compound	symmetry	method	ωp [eV]
VSi3	P63/mmc	ML-r2SCAN meta-GGA	3.70
FeCo5B4Ir10Pd	I-4	ML-r2SCAN meta-GGA	2.68
GaCoB2Ru4	Cmcm	ML-r2SCAN meta-GGA	3.12
Cu3Au7Al2	I4mm	ML-r2SCAN meta-GGA	6.66
Fe3Co2Pt3	Immm	ML-r2SCAN meta-GGA	5.61
Sr2Hf6AlP	R-3m	ML-r2SCAN meta-GGA	2.03
Pt2GaCa	R-3c	ML-r2SCAN meta-GGA	4.46
Fe3Pt	Fm-3m	ML-r2SCAN meta-GGA	6.26
Sr2LaPt6	Amm2	ML-r2SCAN meta-GGA	3.09
ErCoGa4	Cmcm	ML-r2SCAN meta-GGA	4.36
SrYCu17	R3m	ML-r2SCAN meta-GGA	4.39
Sc3Sb2Te	I4/mmm	ML-r2SCAN meta-GGA	3.52
RuPd4Cu5	Cmme	ML-r2SCAN meta-GGA	4.59
Ca2GaRhO6	P21/c	ML-r2SCAN meta-GGA	1.15
Li3Mg5SbPd3	P321	ML-r2SCAN meta-GGA	4.30
HfCo4Sn	F-43m	ML-r2SCAN meta-GGA	2.59
Ba2As3Ga	Cm	ML-r2SCAN meta-GGA	1.13
CaAuSb	P63mc	ML-r2SCAN meta-GGA	0.93
BaAuInGa2	Imm2	ML-r2SCAN meta-GGA	4.96
Sr2Zr2Sc2PtAu	Pm	ML-r2SCAN meta-GGA	1.99
Li3Al2	R-3m	ML-r2SCAN meta-GGA	5.42
CoNi4Pt	Cmmm	ML-r2SCAN meta-GGA	6.10
Y5Se7	C2/m	ML-r²SCAN+rVV10	2.04
BaIr4Sb6	I-42m	ML-r2SCAN meta-GGA	2.35
Co5As3Pd10	Cmmm	ML-r2SCAN meta-GGA	3.24
CaSc2Pb4Ga	R-3m	ML-r2SCAN meta-GGA	4.42
Sc2Pd5O3	Cmc21	ML-r2SCAN meta-GGA	2.40
Sc7Al5Ga6B4Ir10	P-421m	ML-r2SCAN meta-GGA	2.28
TiPd6Zn5	P2/m	ML-r2SCAN meta-GGA	3.57
ScFeGe2	Cmcm	ML-r2SCAN meta-GGA	2.74
Ca2YCo2Si4	C2/m	ML-r2SCAN meta-GGA	2.71
ScZr2Cu2	P4/mbm	ML-r2SCAN meta-GGA	2.52